Approximate values: calculated results with some random noise added.

For Mn migration by the vacancy mechanism in Au (Fm-3m, fcc, on Au's site, paired with a vacancy of Au), we find the approximate DFT-r2SCAN energy of the highest-lying transition state in which the impurity atom moves to be about 0.9 eV.
System: migration of the N_O–V_O pair in hexagonal La2O3 (q=+1); functional: approximate DFT-r2SCAN; energy of the highest-lying transition state in which the impurity atom moves: 1.01 eV.
The value we adopt for the approximate DFT-HSE06 energy of the highest-lying transition state in which the impurity atom moves of migration of the C_O–V_O pair in rutile O2Sn (q=0, unpaired electrons: 2) (remark: At the lowest form or the saddle a carrier is only weakly bound, and spreads over much of the supercell) is 2.1 eV.
Evaluating the energy of the highest-lying transition state in which the impurity atom moves for migration of the Zn_Ga–V_Ga pair in zinc-blende AsGa (q=-4) (remark: The guest and the vacancy have formal charges of one sign, so they may repel, and be kept together only by the definition) with approximate DFT-HSE06 gives 1.92 eV.
For Mg migration by the vacancy mechanism in Ti (P63/mmc, hcp, on Ti's site, paired with a vacancy of Ti), the approximate DFT-r2SCAN energy of the highest-lying transition state in which the impurity atom moves is 0.9 eV.
What does approximate DFT-r2SCAN give for the energy of the highest-lying transition state in which the impurity atom moves of migration of the Ge_In–V_In pair in bixbyite In2O3 (q=-2)? about 2.77 eV.
The short answer is that the approximate DFT-HSE06 energy of the highest-lying transition state in which the impurity atom moves for migration of the F_O–V_O pair in rhombohedral AlLaO3 (q=+1) (remark: At the highest saddle the closed shell isn't the lowest electronic state) is 2.89 eV.
Note on migration of the Sn_Ni–V_Ni pair in fcc Ni: energy of the highest-lying transition state in which the impurity atom moves with approximate DFT-r2SCAN is about 0.60 eV.
